Estimates, from a fitted model

# ML-estimated energy gap [eV]; ML-estimated Young's modulus E [GPa]
Na3Cu2SbS6 = 1.63, 37.9
Li3Al2In3As4P2 = 1.52, 82
GdTaO2N0.4I0.6 = 1.28, 128
Zn0.02Ga0.99As0.98Se0.01 = 1.40, 108
Sr2Te2Ru2O11 = 1.06, 108
Hg0.99Cd0.01I = 2.30, 18.0
Na2O10Si3Sr3 = 6.39, 102
orthorhombic TlZnBr3 (Pnma) = 3.76, 20.7
KHg4Sb5Se12 = 1.42, 32.5
La3NaGeS7 = 2.86, 75
Mn2AlSbTe5 (Pnma) = 0.69, 39.8
hexagonal Al0.9Y0.1N (P6_3mc) = 5.10, 254
CuIn0.59Al0.41Se2 = 1.52, 65
KNb2SbSe10 = 1.23, 30.4
CuGe0.7Bi0.3Se2 = 0.97, 52
monoclinic InGaS (P2_1/c) = 1.28, 57